Machine-learned estimates follow: all values approximate what the named method would give, and none is a calculation or measurement. Some random noise has been added.

The value we adopt for the ML-HSE06 pair dissociation energy (energy needed to split the neutral pair into isolated neutral defects) of a pair of adjacent defects in monolayer MoS2 comprising substitutional Te on the S site and Al at a site normally held by Mo is 0.4 eV.
Property: pairwise binding energy; system: the nearest-neighbour configuration of interstitial Al and an extra Na atom between lattice sites in In2O3 (Ia-3) (remark: all defects neutral); ML-HSE06 value: about -0.24 eV.
We consider the interface between Ag(001) and PdCoO2(01-12) (delafossite structure) containing 3.5e14 H atoms per square centimetre (remark: this method has passed no lab check, and failed one on pairs that react), for which the ML-r2SCAN+rVV10 work of separation (relaxed, with the impurity staying on whichever surface gives the lower energy) is 1.3 J/m².
Estimated defect binding energy (pair and separate parts all uncharged, positive means bound) for one Li atom in an interstitial position and the Ru_Mo substitutional defect side by side in MoS2 (P63/mmc) (ML-HSE06): about 0.9 eV.
With the ML-r2SCAN functional, the segregation energy for the amorphous Ga2O3/Ge(001) heterointerface hosting Li at an interstitial site (remark: an idealized interface; a learned potential made the glass) works out to -3.0 eV.
Here the binding energy (drop in energy from two distant neutral defects to one neutral pair) for the 1NN complex of the N interstitial with a single Hf vacancy in monoclinic HfO2 is given by ML-HSE06 as about 4.93 eV.
Note on one As atom in place of a host Si atom at the Si(110) face beneath a layer of MoN (remark: an idealized interface): interfacial segregation energy (energy at the preferred interface site, taking the semiconductor interior as zero) with ML-r2SCAN is -0.5 eV.
For the pair binding energy (neutral charge states, negative if unbound) for an added Ni atom on top of the layer directly beside In on the Te sublattice in monolayer MoTe2, the ML-HSE06 value is 0.9 eV.
For a layer of CuPd(110) on a substrate of LaAlO3(10-14) (rhombohedral perovskite structure) with 9.9 H atoms per square nanometre sandwiched between them (remark: not checked against measurements), the interfacial work of separation expected from ML-r2SCAN is 0.9 J/m2.
Modelling an interface holding 5.6e14 B atoms per square centimetre between Ag(111) and Pd2Si(11-21) (Fe2P structure) (remark: not checked against measurements) with ML-r2SCAN, one finds that the work of separation is 1.5 J/m².
If ML-HSE06 is used for an extra Al atom between lattice sites and one Zr atom in place of a host Ge atom side by side in SiGe (F-43m), the resulting pair binding energy (energy of the isolated neutral defects minus that of the neutral pair) is 3.3 eV.
System: Ti substituting for Si and Be substituting for Si in adjacent positions in the silicon lattice; functional: ML-HSE06; pair binding energy (neutral charge states, negative if unbound): 1.1 eV.
